Estimates, from a fitted model

# ML-estimated incompressibility [GPa]; ML-estimated Debye temperature θ_D [kelvin]
La₂Ir₂O₇ is 180, 390
Sb0.8Ta0.2H3OF6 is 14, 230
Mg₀.₉₈Fe₀.₀₂TiO₃ is 170, 680
Sr₃B₁₃Co₄ is 160, 690
LaNi₂Sn₂ is 90, 250
CsCu3 is 32, 160
Te₄Bi₂Sn₄S₃ is 38, 160
Co₃Ni₄Pt₈ is 230, 300